Properties predicted by machine learning.

ML-r2SCAN gives amorphous SiLaON (24.3 at.% Si, 13.7 at.% La, 47.7 at.% O and 14.3 at.% N) (remark: a learned potential made the glass) an estimated energy gap including band tails of 3.46 eV.

ML-HSE06 predicts that amorphous Te28Ge11S61 (remark: a learned potential made the glass) has an estimated gap without tail states of 2.07 eV.

ML-HSE06 gives amorphous Y61As34Al5 oxynitride with 23% N (remark: a learned potential made the glass) an estimated energy gap including band tails of 3.90 eV.

ML-HSE06 gives amorphous Si16Ge21Te6Ga57 (remark: a learned potential made the glass) an estimated gap without tail states of 1.76 eV.

ML-r2SCAN+D3 predicts that amorphous Se-As-Ga (23 at.% As and 14 at.% Ga, balance Se) (remark: a learned potential made the glass) has an estimated gap without tail states of 1.57 eV.

ML-HSE06 gives amorphous SiScON (32.6 at.% Si, 5.8 at.% Sc, 37 at.% O and 24.6 at.% N) (remark: a learned potential made the glass) an estimated energy gap including band tails of 4.20 eV.

ML-r2SCAN+D3 gives amorphous Te-Si-Se (37 at.% Si and 7 at.% Se, balance Te) (remark: a learned potential made the glass) an estimated gap without tail states of 1.46 eV.

ML-HSE06 predicts that amorphous silicon aluminum lanthanum oxide (Al/(Si+Al+La) = 0.23, La/(Si+Al+La) = 0.07) (remark: a learned potential made the glass) has an estimated energy gap including band tails of 5.75 eV.

ML-r2SCAN gives amorphous Ga75Al16Ti9 oxide (remark: a learned potential made the glass) an estimated energy gap including band tails of 3.27 eV.

ML-HSE06 predicts that amorphous As-Se-S-In-Sb (27 at.% Se, 22 at.% S, 17 at.% In and 6 at.% Sb, balance As) (remark: a learned potential made the glass) has an estimated gap without tail states of 2.05 eV.

ML-HSE06 gives amorphous As48Sb34S11Se7 (remark: a learned potential made the glass) an estimated gap without tail states of 1.45 eV.

ML-r2SCAN+D3 predicts that amorphous As34Ga10Ge13Se43 (remark: a learned potential made the glass) has an estimated gap without tail states of 1.53 eV.